These calculated values have been blurred a little, so none is exact

approximate HSE06 gives La on Sr's site next to a vacancy of Sr in tetragonal SrTiO3 (I4/mcm) (remark: sensitive to the host's soft mode; the perfect host can distort, which the reference lacks; La_Sr–v_Sr(+1) has rearranged away from the named sites; the host may rearrange around La_Sr–v_Sr(+1); the host may rearrange around v_Sr(0)) a binding energy for La_Sr(+1) + v_Sr(0) → La_Sr–v_Sr(+1) of -0.14 eV.
approximate HSE06 gives a vacant aluminum site beside hafnium in place of one aluminum atom in alpha-Al2O3 (remark: v_Al can rearrange into a lower defect) a complex binding energy for total charge +1 of 1.04 eV.
approximate HSE06 predicts that the nearest-neighbour pair of Hf substituting for Zr and F at an interstitial site in monoclinic ZrO2 (P21/c) (remark: Hf_Zr–F_i can rearrange into a lower defect; F_i can rearrange into a lower defect) has a binding energy evaluated at the conduction band's bottom of 0.18 eV.
approximate HSE06 predicts that Na occupying one Cd site in the first coordination shell of P substituting for Te in zinc-blende CdTe (remark: the host may rearrange around Na_Cd–P_Te(0); a lower state of Na_Cd–P_Te(0) may be missing; the host may rearrange around P_Te(+1)) has an association energy for Na_Cd(-1) + P_Te(+1) → Na_Cd–P_Te(0) of 1.04 eV.
approximate HSE06 predicts that substitutional S on the O site adjacent to one Sn atom in place of a host Hf atom in monoclinic HfO2 (remark: S_O–Sn_Hf(+8) has rearranged away from the named sites; the host may rearrange around S_O–Sn_Hf(+8); S_O–Sn_Hf(+8) may not be converged; S_O(+8) may not be converged; a level of S_O–Sn_Hf may be missing) has a reaction energy gain for S_O(+8) + Sn_Hf(0) → S_O–Sn_Hf(+8) of 0.24 eV.
approximate HSE06 predicts that S on Si's site next to interstitial Si in diamond cubic Si (Fd-3m) (remark: S_Si–Si_i(0) has rearranged away from the named sites) has a reaction energy gain for S_Si(0) + Si_i(0) → S_Si–Si_i(0) of 4.02 eV.
approximate HSE06 predicts that the Se_P-V_P complex in zinc-blende InP (F-43m) has an energy released by the reaction Se_P(+1) + v_P(+1) → Se_P–v_P(+2) of -0.28 eV.
approximate HSE06 gives the Sn_Ga-V_Ga complex in zinc-blende GaAs (F-43m) (remark: Sn_Ga–v_Ga can rearrange into a lower defect; v_Ga can rearrange into a lower defect) a neutral binding energy of 1.81 eV.
approximate HSE06 predicts that substitutional Be on the C site immediately neighbouring an interstitial C atom in diamond (C) (remark: Be_C–C_i(0) has rearranged away from the named sites) has a charge-conserving binding energy for Be_C(-1) + C_i(+1) → Be_C–C_i(0) of 6.56 eV.
approximate HSE06 predicts that a single In atom replacing Ga as a nearest neighbour of one Ti atom in place of a host Ga atom in β-Ga2O3 has an energy gain upon In_Ga(0) + Ti_Ga(0) → In_Ga–Ti_Ga(0) of 0.13 eV.
approximate HSE06 predicts that Al on the Ge sublattice adjacent to one N atom in place of a host O atom in rutile GeO2 has a binding energy of the pair in charge state -1 of -0.19 eV.
approximate HSE06 gives the Ca_La-Sr_La complex in rhombohedral LaAlO3 a fixed-charge binding energy (q = +1) of 0.08 eV.
approximate HSE06 gives P at a site normally held by Si paired with Si substituting for Hf at nearest-neighbour distance in HfSiO4 (I41/amd) (remark: P_Si–Si_Hf(-4) may not be converged; the host may rearrange around P_Si–Si_Hf(-4)) an energy gain upon P_Si(-2) + Si_Hf(-2) → P_Si–Si_Hf(-4) of 1.9 eV.
approximate HSE06 predicts that nitrogen on the oxygen site beside a F_O substitution in C-type Sc2O3 has a binding energy of the +1 complex of -0.19 eV.
approximate HSE06 predicts that Ge on In's site next to W on In's site in bixbyite In2O3 (Ia-3) has a defect-pair binding energy for Ge_In(+1) + W_In(+3) + 2 e⁻ → Ge_In–W_In(+2) of -0.51 eV.
approximate HSE06 predicts that a vacancy on the Si sublattice and B on the Si sublattice on neighbouring sites in 3C-SiC (F-43m) (remark: B_Si–v_Si(0) can rearrange into a lower defect; B_Si–v_Si can rearrange into a lower defect; v_Si can rearrange into a lower defect) has a pair binding energy at total charge 0 of 1.2 eV.
approximate HSE06 gives C at a site normally held by Ga paired with a single Sn atom replacing Ga at nearest-neighbour distance in wurtzite GaN (P63mc) a binding energy of the pair in charge state +2 of -0.28 eV.
approximate HSE06 gives the nearest-neighbour pair of substitutional Ti on the Al site and Y substituting for Al in wurtzite AlN a binding energy (positive if they attract) (Ti_Al(0) + Y_Al(0) → Ti_Al–Y_Al(0)) of 0.48 eV.
approximate HSE06 predicts that the Ga_Si-S_O pair in α-quartz SiO2 (P3221) has a reaction energy gain for Ga_Si(0) + S_O(+1) → Ga_Si–S_O(+1) of 2.91 eV.
approximate HSE06 gives S on P's site next to S on P's site in zinc-blende GaP (remark: the host may rearrange around S_P–S_P(0)) a binding energy, neutral complex from neutral partners of 0.67 eV.
approximate HSE06 predicts that substitutional nitrogen on the oxygen sublattice paired with nitrogen replacing an oxygen atom in wurtzite ZnO has a binding energy (positive if they attract) (N_O(-1) + N_O(-1) → N_O–N_O(-2)) of -0.67 eV.
approximate HSE06 gives the Hf_Y-Si_Y complex in bixbyite Y2O3 a binding energy (positive if they attract) (Hf_Y(0) + Si_Y(-1) → Hf_Y–Si_Y(-1)) of 0.69 eV.
approximate HSE06 gives the 1NN complex of an empty S lattice site with the S vacancy in 2H-MoS2 (P63/mmc) (remark: v_S–v_S(-3) has its parts in two layers) a binding energy (positive if they attract) (v_S(-2) + v_S(-1) → v_S–v_S(-3)) of 0.14 eV.
approximate HSE06 predicts that a Ga_Zn substitution next to Ga replacing a Zn atom in InGaZnO4 (P2/m) (an ordered alloy) has a binding energy (positive if they attract) (between neutral defects) of -0.01 eV.
approximate HSE06 gives a vacancy left by a missing W atom paired with a single W vacancy at nearest-neighbour distance in bulk 2H-WSe2 a pair binding energy (v_W(-1) + v_W(-1) → v_W–v_W(-2)) of 2.47 eV.
approximate HSE06 gives Mg on B's site next to a vacancy of B in bulk hexagonal BN (remark: Mg_B–v_B(-3) may not be converged; Mg_B–v_B can rearrange into a lower defect; v_B can rearrange into a lower defect) a defect-pair binding energy for Mg_B(-1) + v_B(-2) → Mg_B–v_B(-3) of 0.72 eV.
approximate HSE06 gives the Al_Si-Ti_Si pair in beta-Si3N4 (P63/m) a binding energy (positive if they attract) (Al_Si(0) + Ti_Si(0) → Al_Si–Ti_Si(0)) of -0.28 eV.
approximate HSE06 gives the first-neighbour pair formed by one F atom in place of a host O atom and the Nb-on-Ti substitution in anatase TiO2 (I41/amd) a binding energy with the Fermi level at mid-gap of -0.36 eV.
approximate HSE06 gives the nearest-neighbour configuration of the Be vacancy and H at an interstitial site in wurtzite BeO a complex binding energy, v_Be(-1) + H_i(+1) → v_Be–H_i(0) of 2.75 eV.
approximate HSE06 predicts that the As_Si substitutional defect as a nearest neighbour of substitutional P on the Si site in SiGe, ordered as zinc blende (the real alloy is random) (remark: As_Si–P_Si can rearrange into a lower defect; P_Si(+1) can rearrange into a lower defect) has a pair binding energy (As_Si(+1) + P_Si(+1) → As_Si–P_Si(+2)) of -0.35 eV.
approximate HSE06 gives the Sn-on-Ge substitution in the first coordination shell of Sb occupying one Ge site in diamond-cubic Ge (Fd-3m) a Fermi-level-dependent binding energy at mid-gap of -0.22 eV.